glassy As14Te80Se6 was studied in ML-r2SCAN+D3 (remark: a learned potential made the glass), where its E_form equals 0.12 eV/atom.
Within ML-r2SCAN+rVV10, the (10-14) surface of ZnSn2As2 (space group R-3m) is found to have a surface energy of 0.49 J/m2.
Within ML-r2SCAN+rVV10, glassy Si25Ge40Se35 (remark: a learned potential made the glass) is found to have a volumetric mass density of 4.22 g/cm³.
Within ML-DFT-r2SCAN, Ga3SbS3 (space group Pmn2_1) is found to have an ε_∞ (r2SCAN) of 7.36.
NbAl2C3 (space group R3m) was studied in ML-r2SCAN+rVV10, where its estimated bandgap equals 0.00 eV.
Cu2MgGeSeS3 (space group Cm) was studied in ML-DFT-r2SCAN, where its ε(0) equals 9.6.
Within ML-DFT-r2SCAN, MgHgS2 (space group R3m) (remark: without LO-TO splitting) is found to have a top zone-centre optical mode of 334 1/cm.
Within ML-r2SCAN+rVV10, Ti-terminated Ti2SnC(0001) covered by CuZn(110) (remark: this method failed a lab check) is found to have an ideal work of separation of 4.01 J/m2.
Within ML-r2SCAN+rVV10 with HSE06 band edges, P-4m2 AlInAs2(001) [zincblende (100)] on P-3m1 Mg3Sb2(0001), fit 2 is found to have a valence band offset (AlInAs2 relative to Mg3Sb2) of -0.46 eV.
The (10-11) face of Ca3Mg10Rh3 (space group R-3m) was studied in ML-DFT-r2SCAN, where its meta-GGA (r2SCAN) adsorption energy for *H equals -0.59 eV.
Co2Te3 (space group R-3) was studied in ML-DFT-r2SCAN (remark: without LO-TO splitting), where its top zone-centre optical mode equals 223 1/cm.
Within ML-r2SCAN+rVV10, Zr6Si3Te2As3 (space group P4/nmm) is found to have a formation energy of -1.05 eV/atom.
Within ML-r2SCAN0, AlO(NO3) (space group P6_1) is found to have an estimated bandgap of 6.78 eV.
Within ML-DFT-r2SCAN, an Y contact on H-terminated diamond(001) is found to have an interface energy per unit area of 1.00 J/m2.
Within ML-RPBE, the (1 0 1) face of Ca4Mg3Al (space group P4/mmm) is found to have a H adsorption energy (RPBE) of -0.54 eV.
the TiS2/1L WS2 contact was studied in ML-r2SCAN+rVV10, where its work of separation without relaxation equals 0.28 J/m2.